ML estimates for possibly hypothetical materials:

When Mg₇Sc₄MnPdPt₂ (Cc, #9) is calculated with ML-r2SCAN meta-GGA, the universal anisotropy is 1.3.
When Ra₃NiTa₂O₉ (P3̄m1, #164) is calculated with ML-r²SCAN+U, the universal anisotropy is 0.22.
When Ag₂CuPO₄ (P2/m, #10) is calculated with ML-r²SCAN+U, the universal anisotropy is 4.
When Ag₇Zr (Fm3̄m, #225) is calculated with ML-r2SCAN meta-GGA, the universal anisotropy is 1.8.
We ran ML-r2SCAN meta-GGA on Ca₂PdSi₃ (Cm, #8) and found that its universal anisotropy is 0.3.
When Sn₂Bi₁₀Ru₃O₃₀ (I4̄, #82) is calculated with ML-r2SCAN meta-GGA, the universal anisotropy is 0.23.
When Y2Sc2AlP4 (Fmm2) is calculated with ML-r2SCAN meta-GGA, the universal anisotropy is 0.28.
When MnGe₂ (P6₄22, #181) is calculated with ML-r2SCAN meta-GGA, the universal anisotropy is 0.12.